Estimates for ideal, clean interfaces

Formula  Method  Remark  Ideal work of separation [J m-2]
cubic GeTe(110)/monoclinic Te2O5(001) interface  ML-r2SCAN+rVV10  -  0.6
trigonal CaMg2N2(0001)/SiC(110) [F-43m] interface  ML-r2SCAN+rVV10  -  2.3
hexagonal TiB2(10-11)/trigonal TiSe2(0001) interface  ML-r2SCAN+rVV10  -  0.8
cubic Nb(110)/cubic RuTe2(110) interface  ML-r2SCAN+rVV10  this method failed a lab check: work of separation  3
tetragonal CoPt(001)/tetragonal FePt(101) interface  ML-r2SCAN+rVV10  -  4.4
Fd-3m Ti2C(110) on P63/mcm Y5Si3(10-10)  ML-r2SCAN+rVV10  -  3.6
orthorhombic HfTe5(010)/hexagonal YSi2(11-20) interface  ML-r2SCAN+rVV10  -  0.4
orthorhombic ZrGe2(001)/tetragonal Si3Ge(112) [diamond structure (110)] interface  ML-r2SCAN+rVV10  this method failed a lab check: work of separation  1.8
Cu3Au(111) deposited on rutile-structured GeO2(110)  ML-r2SCAN+rVV10  this method failed a lab check: a work of adhesion's change between two substrates  1.1
tetragonal In(001)/cubic Rh2P(110) interface  ML-r2SCAN+rVV10  -  2.6
tetragonal TaNi2(001)/monoclinic HfZrO4(001) [ferroelectric hafnia (100)] interface  ML-r2SCAN+rVV10  this method failed a lab check: work of separation  1.8
tetragonal Mo2N(001)/orthorhombic RuP2(101) interface  ML-r2SCAN+rVV10  this method failed a lab check: work of separation  3.1
Fd-3m YIr2(110) on Fm-3m PtSn2(110)  ML-r2SCAN+rVV10  -  2.9
cubic ThSe(100)/hexagonal MoTe2(0001) interface  ML-r2SCAN+rVV10  this method failed a lab check: work of separation  0.7
P4/mbm Mo3B2(100) on Imma BaAg2(112)  ML-r2SCAN+rVV10  -  2.1
orthorhombic MoP2(010)/trigonal CaSb2O6(11-20) interface  ML-r2SCAN+rVV10  this method failed a lab check: work of separation  2.4
Tl(0001) deposited on NiGe(111)  ML-r2SCAN+rVV10  this method has passed no lab check, and failed one on pairs that react  1.2
rhombohedral RbTbSe2(11-20)/rhombohedral KDyS2(0001) interface  ML-r2SCAN+rVV10  -  0.4
I-42d CdGeAs2(110) on R-3m LiCoO2(10-14)  ML-r2SCAN+rVV10  -  0.9
Pt(001) deposited on 4H-structured SiC(10−10)  ML-r2SCAN+rVV10  this method failed its lab check  4
tetragonal MgSiAs2(101)/tetragonal AgIn5Se8(001) interface  ML-r2SCAN+rVV10  -  0.7
tetragonal InGaAs2(100) [zincblende (110)]/SnSe(100) [Pnma] interface  ML-r2SCAN+rVV10  -  0.4
Fm-3m Au(111) on Pnnm RuAs2(001)  ML-r2SCAN+rVV10  this method failed a lab check: work of separation  2
cubic Sc3InN(110)/tetragonal TiAl(001) interface  ML-r2SCAN+rVV10  -  2.2
TiAl(101) deposited on ScN(001)  ML-r2SCAN+rVV10  this method failed its lab check  1.4
cubic Pd(100)/rhombohedral CuCrO2(11-20) interface  ML-r2SCAN+rVV10  this method failed a lab check: work of separation  1.9
cubic DyH2(111)/cubic TbHg(100) interface  ML-r2SCAN+rVV10  -  1.6
TaN(10-11) [P-62m]/trigonal SiTe2(01-11) interface  ML-r2SCAN+rVV10  -  1.6
Pm-3m ScPt(110) on I-42d ZnSnAs2(110)  ML-r2SCAN+rVV10  this method failed a lab check: work of separation  1.9
hexagonal PdTe(0001)/trigonal PtS2(0001) interface  ML-r2SCAN+rVV10  this method failed a lab check: work of separation  0.9
cubic SrHg(110)/cubic NbIr3(111) interface  ML-r2SCAN+rVV10  -  2.7
hexagonal TaSi2(10-11)/triclinic HfZrO4(110) [baddeleyite (110)] interface  ML-r2SCAN+rVV10  this method failed a lab check: work of separation  1.5